Estimates for ideal, clean interfaces

1. orthorhombic V2C(111)/tetragonal TiAlN2(001) [rock salt (100)] interface: ML-r2SCAN+rVV10 work of separation 4.04 J/m²